ML-r2SCAN+rVV10 predicts that amorphous Hf57Sc18Si18Fe7 oxynitride with 27% N (remark: a learned potential made the glass) has a gravimetric density of 7.4 g/cm³.